Nb8 Rh1 in I4/mmm by ML-r2SCAN meta-GGA -> E_f -0.13 eV per atom